Surrogate-model predictions

Ba₄Sb₂O(101) on PbI₂(0001) [4H polytype] by ML-predicted r²SCAN+rVV10 -> work of separation 0.27 J/m^2
W₂C(010) on Ti₃AlC(110) by ML-predicted r²SCAN+rVV10 -> work of separation 5.12 J/m^2
Mo₃Si(100) on rhombohedral Ga₂O₃(10-11) by ML-predicted r²SCAN+rVV10 (remark: this method failed a lab check: work of separation) -> work of separation 2.64 J/m^2
Pm-3m TaIr3(110) on Cmcm La3TaO7(001) by ML-predicted r²SCAN+rVV10 (remark: this method failed a lab check: work of separation) -> work of separation 2.83 J/m^2
NaHF₂(01-12) on cubic CsPbBr₃(110) by ML-predicted r²SCAN+rVV10 -> work of separation 0.28 J/m^2
BaO(100) on ZnGa₂O₄(100) by ML-predicted r²SCAN+rVV10 -> work of separation 1.09 J/m^2
TiGa₃(112) on LuIr₂(110) by ML-predicted r²SCAN+rVV10 -> work of separation 3.88 J/m^2
Cu(100) on NiF₂(100) by ML-predicted r²SCAN+rVV10 (remark: this method failed a lab check: work of separation) -> work of separation 0.75 J/m^2
P6322 Ni3N(0001) on Fm-3m Co2MnSi(110) by ML-predicted r²SCAN+rVV10 -> work of separation 4.31 J/m^2
K(110)/CaZrO₃(001) interface by ML-predicted r²SCAN+rVV10 (remark: this method failed a lab check: a work of adhesion's change between two substrates) -> work of separation 0.47 J/m^2
Ti₂N(110) on TbTe(100) by ML-predicted r²SCAN+rVV10 -> work of separation 2.03 J/m^2
RbNdS₂(10-14) on BeO(11-20) by ML-predicted r²SCAN+rVV10 -> work of separation 0.6 J/m^2